Machine-learning estimates, not calculations

Crystal, Symmetry, System, Method, Result
4H-SiC, P63mc, "As on C's site next to vanadium (V, which isn't a vacancy) on Si's site", surrogate HSE06, binding energy of the complex for (As_{C}-vanadium_{Si})⁺¹ from As_{C}⁺¹ + vanadium_{Si}⁰ (positive if bound) 0.73 eV
wurtzite AlN, P63mc, C on Al's site next to Sn on Al's site, surrogate HSE06, binding energy of the complex for Fermi level in the middle of the gap (positive if bound) -0.13 eV
monoclinic HfO2, P21/c, C on O's site next to W on Hf's site, ML-HSE06, binding energy of the complex for neutral defects (positive if bound) 3.41 eV
alpha-Al2O3, R-3c, Li on Al's site next to Na on Al's site, ML-predicted HSE06, binding energy of the complex for (Li_{Al}-Na_{Al})⁰ from Li_{Al}⁰ + Na_{Al}⁰ (positive if bound) 1.8 eV
diamond (C), -, (Cuᵢ + Ba_{C}) complex, ML-estimated HSE06, binding energy of the complex for (Ba_{C}-Cuᵢ)⁻¹ from Ba_{C}⁻² + Cuᵢ⁺¹ (positive if bound) 3.92 eV
Si-I, -, (Nᵢ + Cuᵢ) complex, surrogate HSE06, binding energy of the complex for neutral defects (positive if bound) 1.65 eV
ordered Hf₀.₅Zr₀.₅O₂, Pc, "(Cuᵢ + Va_{O}) complex, ordered alloy", ML-predicted HSE06, binding energy of the complex for (Va_{O}-Cuᵢ)⁻¹ from Va_{O}⁰ + Cuᵢ⁻¹ (positive if bound) 1.38 eV
wurtzite GaN, -, (P_{Ga} + C_{N}) complex, ML-estimated HSE06, binding energy of the complex for Fermi level in the middle of the gap (positive if bound) 1.74 eV